Estimated by a model fitted to DFT

As on O's site next to Mg on Zn's site in wurtzite ZnO was studied in ML-HSE06 (remark: shallow levels aren't counted), where its (+3/+2) level measured from the valence band maximum equals 0.32 eV.
Ca on Al's site next to interstitial K in 2H-AlN was studied in surrogate HSE06 (remark: shallow levels aren't counted), where its +2/+1 charge-state transition energy above the VBM equals 0.09 eV.
Within ML-predicted HSE06, Sn_i with charge 0 in YF3 (orthorhombic) is found to have a migration barrier of 0.65 eV.
Within ML-HSE06, substitutional Se on the O site next to one H atom in an interstitial position in monoclinic ZrO2 is found to have a binding energy (positive if they attract) (Se_O(+4) + H_i(+1) → Se_O–H_i(+5)) of -0.38 eV.
Li substituting for Si with the P_Si substitutional defect as its nearest neighbour in 4H-SiC was studied in ML-HSE06, where its binding energy for E_F pinned at mid-gap equals 1.18 eV.
Within estimated HSE06, N substituting for P with one Cl atom in an interstitial position as its nearest neighbour in zinc-blende GaP (remark: shallow levels aren't counted) is found to have an energy of the +1/0 transition above the valence band top of 1.2 eV.
Interstitial Cr next to interstitial Mn in monoclinic HfO2 was studied in ML-predicted HSE06, where its charge-conserving binding energy for Cr_i(0) + Mn_i(0) → Cr_i–Mn_i(0) equals 0.68 eV.
Within estimated HSE06, Be on Ti's site next to interstitial Ti in antiferrodistortive SrTiO3 (remark: shallow levels aren't counted) is found to have a +2/+1 level relative to the VBM of 3.05 eV.